Pb2WO6 (C2/m), (131) slab by ML-r²SCAN+U+rVV10 => specific surface energy 0.69 J m-2
SrMg2O3 (Immm), interstitial Zn by an ML model of the study of a defect (r²SCAN, against HSE06's band edges) (remark: further charges may be stable) => E_form (mid-gap Fermi level, growth conditions favoring the defect) 3.82 eV
YMg9InGa4Bi4 (Cmmm) by ML-DFT-r2SCAN => Drude plasma energy ħΩ_p 3.93 eV
TlTeO4 (P21/c), at a temperature of 300 K by ML-DFT-r2SCAN => κ_lat without phonon-isotope scattering 1.61 W m⁻¹ K⁻¹
Al0.4375Ga0.5625As/Ge interface, coherently strained to (110)-oriented GaAs0.8125Sb0.1875 by ML-HSE06+SOC (remark: this method failed a lab check) => conduction-band offset (Ge minus Al0.4375Ga0.5625As) -0.39 eV
a-B0.53Y0.38Ti0.09O1.55 by ML-r²SCAN+rVV10 (remark: a learned potential made the glass) => energy of formation -3.18 eV/atom
Cu(001)/Ga2O3(01−12) (corundum structure) by ML-r²SCAN+rVV10 (remark: this method failed a lab check) => work of separation (WoS) 1.52 J m-2
Dy3Ag3Sb4 (I-43d), at a temperature of 300 K by ML-DFT-r2SCAN => κ_lat without phonon-isotope scattering 1.13 W m⁻¹ K⁻¹